| formula | space group | case | method | remark | result |
|---|---|---|---|---|---|
| monoclinic Ag$_2$MgSiTeSe$_3$ | Cm | silver vacancy | ML-HSE06 | further charges may be stable | transition level above valence band (0/-1) 0.1 eV |
| trigonal magnesium calcium oxide (MgCa$_4$O$_5$) | P3m1 | (11$\bar{2}$0) slab, from the bulk band edges | ML-r2SCAN | - | ionization energy 4.1 eV |
| V$_3$W/a-ZrO$_2$ interface, with 2 O/nm² at the interface | - | - | ML-r2SCAN | a learned potential made the glass; this method failed a lab check | effective work function 3.9 eV |
| trigonal DyFeTeO$_6$ | P$\bar{3}$1c | - | ML-r²SCAN+U and HSE06 | - | electronic permittivity 3.9 |